Surrogate-model predictions

rutile SnO2, Sc on Sn's site next to Si on Sn's site by ML-estimated HSE06 → equilibrium binding energy at the valence band's top 0.6 eV
diamond cubic Si (Fd-3m), As atom occupying a Si site paired with a Co atom at an interstitial site by ML-predicted HSE06 → association energy for As_Si(+1) + Co_i(0) → As_Si–Co_i(+1) -0.08 eV
InGaZnO4 (P2/m), W-on-In substitution with one Nb atom in place of a host Zn atom as its nearest neighbour, an ordered alloy by surrogate HSE06 → defect-pair binding energy for Nb_Zn(+1) + W_In(+1) → Nb_Zn–W_In(+2) -0.15 eV
α-Al2O3, Se on O's site next to interstitial Co by ML-HSE06 → fixed-charge binding energy (q = +5) -1.45 eV